Properties predicted by machine learning for possibly hypothetical materials.

Within ML-HSE06 + SOC, a Cd0.9375Mg0.0625S/GaSb heterostructure on a (001) ZnSe substrate (remark: this method failed a lab check) is found to have a hole barrier from the first layer into the second of -2.3 eV.

Within ML-HSE06 + SOC, In0.25Ga0.75P/In0.0625Al0.9375As on In0.55Ga0.45As(001) (remark: this method failed a lab check) is found to have a hole barrier from the first layer into the second of 0.2 eV.

Within ML-HSE06 + SOC, Al0.5625Ga0.4375N/In0.1875Al0.5Ga0.3125N on GaN(0001) (remark: this method failed a lab check) is found to have a hole barrier from the first layer into the second of -0.2 eV.

Within ML-HSE06 + SOC, InP/In0.5Al0.0625Ga0.4375As on GaAs(001) (remark: this method failed a lab check) is found to have a hole barrier from the first layer into the second of -0.4 eV.